Estimates from a network trained on simulations for materials that may not exist (not calculations):

Formula; Symmetry; Functional; Rigidity modulus [GPa]
Co2GaF7; P21212; ML-r2SCAN+U; 36.4